Neural-network predictions for possibly hypothetical materials:

We ran ML-r2SCAN+U+rVV10 on Rb3Cd2Br9 [#194] and found that its transverse sound speed is 1.19 km/s.
When Th3Fe2 [#127] is calculated with ML-r2SCAN, the transverse sound speed is 1.3 km/s.
When AgRu2 [#194] is calculated with ML-r2SCAN, the transverse sound speed is 2.6 km/s.
When B12H8CoN8 [#2] is calculated with ML-r2SCAN+rVV10, the transverse sound speed is 3.1 km/s.
When AlWO3 [#2] is calculated with ML-r2SCAN+U, the transverse sound speed is 3.3 km/s.
When CaYNi4Ga2 [#25] is calculated with ML-r2SCAN, the transverse sound speed is 2.7 km/s.
We ran ML-r2SCAN+rVV10 on germanium ditelluride (GeTe2) [#164] and found that its transverse sound speed is 1.3 km/s.
We ran ML-r2SCAN on NbRuSeSO8 [#12] and found that its transverse sound speed is 2.8 km/s.
We ran ML-r2SCAN on Bi2As3Rh3O15 [#20] and found that its transverse sound speed is 3.1 km/s.
We ran ML-r2SCAN on MgBa2O3 [#164] and found that its transverse sound speed is 2.5 km/s.
When ZrAg2B4 [Immm] is calculated with ML-r2SCAN, the transverse sound speed is 3.7 km/s.
We ran ML-r2SCAN on Sn6Sb3Te5Pt [P-6] and found that its transverse sound speed is 1.6 km/s.